Machine-learning estimates, not calculations

* baddeleyite-type HfO2, P on the Hf sublattice next to one P atom in place of a host O atom: surrogate HSE06 binding energy with the Fermi level at the conduction band's bottom 0.53 eV